Rough figures, taken from calculations and perturbed at random

compound & case & method & (+1/0) donor level above the valence band [eV] \\
\hline
α-Al2O3 & complex formed by a calcium-on-aluminum substitution and a silicon-on-aluminum substitution & approximate hybrid DFT (HSE06) & 0.32 \\